Machine-learning estimates, not calculations

cubic MgRh2O4(100) with an orthorhombic Zn2SnO4(001) [spinel (100)] overlayer by ML-predicted r2SCAN+rVV10 => work of separation W_sep 2.21 J m-2
P63/mmc AuSn(10-10) on C2/m CoGe(001) by ML-predicted r2SCAN+rVV10 => work of separation W_sep 2.4 J m-2